Estimates, from a fitted model

# ML-estimated polycrystalline bulk modulus [GPa]; ML-estimated Debye temperature θ_D [K]; ML-estimated enthalpy of formation [eV/atom]; ML-estimated hardness [HV]
FePtF: 155, 266, -1.20, 338
Na0.968Ca0.04Al0.96Mg0.032Si2O6: 136, 767, -3.16, 1303
potassium calcium fluoride (KCaF3) (space group Pm-3m): 50, 419, -3.73, 95
Zn(CB)2: 162, 776, -0.04, 1642
Sb12AgRu4 (space group Im-3): 100, 267, -0.18, 521
IrC: 311, 356, 0.21, 1700
ZrVFe: 143, 333, -0.20, 755
calcium hydride fluoride (CaHF): 62, 524, -2.46, 298